Estimated by a model fitted to DFT

Compound, Functional, Ideal work of separation [J m-2]
F-43m SiGe(110) on R-3m CuInO2(11-20), ML-estimated r2SCAN+rVV10, 2.08